Machine-learning estimates, not calculations

At the estimated HSE06 level, a complex of As at a Ga site and an extra, interstitial Li atom in zinc-blende GaAs shows a binding energy (positive if they attract) (Fermi level at the conduction band's bottom) of 0.37 eV.

At the ML-estimated HSE06 level, nitrogen substituting for oxygen beside lanthanum in place of one hafnium atom in hafnon, HfSiO4 shows a reaction energy gain for La_Hf(-1) + N_O(+2) → La_Hf–N_O(+1) of 1.2 eV.

At the ML-estimated HSE06 level, K substituting for Al with the Ni_Al substitutional defect as its nearest neighbour in θ-Al2O3 shows a binding energy of the pair in charge state -1 of 0.98 eV.

At the ML-HSE06 level, B on Cu's site next to Ni on Cu's site in cuprite Cu2O shows a complex binding energy with E_F at mid-gap of 0.31 eV.

According to ML-predicted HSE06, Ba on Ge's site next to S on O's site in quartz-type GeO2 has a fixed-charge binding energy (q = -1) of 1.79 eV.

According to ML-predicted HSE06, a Ge atom occupying a Ca site next to Lu on the Ca site in fluorite CaF2 has a complex binding energy, Ge_Ca(-2) + Lu_Ca(-1) → Ge_Ca–Lu_Ca(-3) of 0.94 eV.

According to ML-predicted HSE06, C on W's site next to La on W's site in bulk 2H-WSe2 has a binding energy of the complex formed via C_W(-1) + La_W(-1) → C_W–La_W(-2) of 0.83 eV.

According to ML-HSE06, the Cl-on-Se substitution immediately neighbouring Be at an interstitial site in cubic ZnSe has a binding energy of the neutral pair of 0.41 eV.